# Output of a DFT surrogate (not calculations)

We ran ML-DFT-r2SCAN on trigonal Y₂SeS₂ [#164] and found that its predicted least direct gap is 2.93 eV.
When monoclinic CaV₃S(PS₄)₃ [#11] is calculated with ML-DFT-HSE06, the predicted least direct gap is 1.96 eV.
We ran ML-r2SCAN+U on Fe2Er4O9 [P-3c1] (remark: 4f levels left out) and found that its predicted least direct gap is 2.82 eV.
When trigonal thallium gallium molybdenum oxide TlGaMoO₆ [#150] is calculated with ML-DFT-HSE06, the predicted least direct gap is 2.93 eV.
When monoclinic indium gallium selenide InGaSe₃ [#9] is calculated with ML-r2SCAN+rVV10, the predicted least direct gap is 1.39 eV.
When FeAs2I3ClO6F21 [P-1] is calculated with ML-r2SCAN+rVV10, the predicted least direct gap is 1.94 eV.
We ran ML-DFT-HSE06 on SrMg30ZnO32 [P21/c] and found that its predicted least direct gap is 5.83 eV.
When hexagonal NaCe₂Sb₃Te₈ [#174] is calculated with ML-DFT-HSE06, the predicted least direct gap is 1.20 eV.
We ran ML-DFT-HSE06 on hexagonal PrAs₇O₁₉ [#193] (remark: 4f levels left out) and found that its predicted least direct gap is 4.23 eV.
When tetragonal rubidium neptunium oxide Rb₂NpO₄ [#139] is calculated with ML-r2SCAN+U, the predicted least direct gap is 2.25 eV.
We ran ML-DFT-r2SCAN on rhombohedral Ti₃BN₅ [#167] and found that its predicted least direct gap is 0.69 eV.
We ran ML-DFT-HSE06 on monoclinic cesium mercury fluoride Cs₂HgF₈ [#12] and found that its predicted least direct gap is 2.27 eV.